Machine-learning estimates for known or invented materials (not calculations):

Crystal & Symmetry & Functional & Calculated density [g cm⁻³] \\
\hline
CsRb3Li3O7 & C2/c & ML-r²SCAN & 3.7 \\